A fitted model's guesses for materials that may not exist (not calculations)

With ML-r²SCAN+rVV10, we obtain for tetragonal CdRb3Br5 (I4/mcm, no. 140) a K_0 of 15.0 GPa.
With ML-r²SCAN+rVV10, we obtain for monoclinic Sn9Ag6Zn2Sr15 (Cm, no. 8) a K_0 of 36.1 GPa.
With ML-DFT-r2SCAN, we obtain for Hf5Fe15P6Pd4 (P63/mmc) a K_0 of 168 GPa.
Calculations on cubic Al20Cr2Y (Fd-3m, no. 227) with ML-DFT-r2SCAN yield a K_0 of 95 GPa.
Calculations on monoclinic Mn5Ti16N3 (Cm, no. 8) with ML-DFT-r2SCAN yield a K_0 of 122 GPa.
Calculations on hexagonal Pb2Cu4V3La4O19 (P63/mmc, no. 194) with ML-r²SCAN+U yield a K_0 of 124 GPa.
Calculations on orthorhombic Ag2RhGa8 (Immm, no. 71) with ML-DFT-r2SCAN yield a K_0 of 84 GPa.
Calculations on tetragonal Sn4ZnMg3Th12 (I4/mmm, no. 139) with ML-DFT-PBEsol yield a K_0 of 68 GPa.
With ML-DFT-r2SCAN, we obtain for Al2SiGeO6 (P21/c) a K_0 of 90 GPa.
With ML-DFT-r2SCAN, we obtain for rhombohedral CuLaF6 (R-3, no. 148) a K_0 of 23.9 GPa.
With ML-r²SCAN+rVV10, we obtain for triclinic Ti5H7CaCl2N3O3 (P-1, no. 2) a K_0 of 39.8 GPa.
Calculations on orthorhombic CdKP (Cmcm, no. 63) with ML-DFT-r2SCAN yield a K_0 of 26.9 GPa.
With ML-DFT-r2SCAN, we obtain for monoclinic AgLa5Te4 (C2/c, no. 15) a K_0 of 54 GPa.
With ML-DFT-r2SCAN, we obtain for Y5S7 (C2/m) a K_0 of 81 GPa.
With ML-DFT-r2SCAN, we obtain for MnRu4 (R-3m) a K_0 of 256 GPa.
With ML-DFT-r2SCAN, we obtain for tetragonal CoHf4P (P4/mcc, no. 124) a K_0 of 145 GPa.
With ML-DFT-r2SCAN, we obtain for tetragonal AlGaIn2Sb4 (I-42m, no. 121) a K_0 of 48.8 GPa.
Calculations on Sn4B6O13 (Cm) with ML-r²SCAN+U yield a K_0 of 40.9 GPa.
Calculations on HfAl2Zn5Si2Ge2Pt6 (Pnma) with ML-DFT-r2SCAN yield a K_0 of 151 GPa.
With ML-DFT-r2SCAN, we obtain for YHf3N5 (Cm) a K_0 of 189 GPa.
With ML-DFT-r2SCAN, we obtain for orthorhombic Bi4SrBa2Li4 (Cmmm, no. 65) a K_0 of 29.8 GPa.
Calculations on tetragonal Pd3IrBa2Ge4 (P-4m2, no. 115) with ML-DFT-r2SCAN yield a K_0 of 84 GPa.
Calculations on tetragonal Ag6RuGa (P4/mmm, no. 123) with ML-DFT-r2SCAN yield a K_0 of 117 GPa.
With ML-r²SCAN+rVV10, we obtain for trigonal InGeTe3 (P-31m, no. 162) a K_0 of 25.9 GPa.